Surrogate-model predictions for real and hypothetical materials (not simulated directly):

In3 O4 P1(101̄0) surface (P6₃) was studied in ML-r²SCAN, where its ionization energy equals 4.6 eV.

Within ML-r²SCAN, Ca2 F20 K3 La3 Sr2(001) surface (I4₁/amd) is found to have an ionization energy of 7.3 eV.

Within ML-r2SCAN+rVV10, Ca1 S5 Zn4(201) surface (P2₁3) is found to have an ionization energy of 5.8 eV.

Within ML-r2SCAN+rVV10, C1 O3 Sc1(001) surface (C2/m) is found to have an ionization energy of 7.2 eV.

Within ML-r²SCAN, Os1 P4 Si2(010) surface (Cc) is found to have an ionization energy of 5.3 eV.

Within ML-r²SCAN, Lu2 O7 V2(310) surface (Fd3̄m) is found to have an ionization energy of 4.3 eV.

Ag2 Nb1 O6 Ta1(101̄7) surface (R3) was studied in ML-r²SCAN, where its ionization energy equals 6.3 eV.

Cd2 Ge2 Mn1 O7(100) surface (P4̄2₁m) was studied in ML-r²SCAN, where its ionization energy equals 5.7 eV.

Within ML-r2SCAN+rVV10, Ac3 K3 Pa1 S8(101̄7) surface (R3̄m) is found to have an ionization energy of 2.8 eV.

Within ML-r2SCAN+rVV10, the (11-1) surface of Cs3SbC (Pm) is found to have an ionization energy of 1.9 eV.

corrosive sublimate(131) surface (Cmce) was studied in ML-r²SCAN, where its ionization energy equals 7.6 eV.

Lu2 O4 Pd1(311) surface (Cmce) was studied in ML-r²SCAN, where its ionization energy equals 5.2 eV.

Cd7 Eu2 Hg7 O17(101̄4) surface (R3̄m) was studied in ML-r²SCAN, where its ionization energy equals 5.1 eV.

Cl6 H8 N2 Zr1(100) surface (Fm3̄m) was studied in ML-r2SCAN+rVV10, where its ionization energy equals 7.2 eV.

Within ML-r2SCAN+rVV10, Bi2 Cs1 K1 O4(110) surface (C2) is found to have an ionization energy of 3.9 eV.

Within ML-r²SCAN, the (010) surface of AuBaFeUO7 (Ama2) is found to have an ionization energy of 5.5 eV.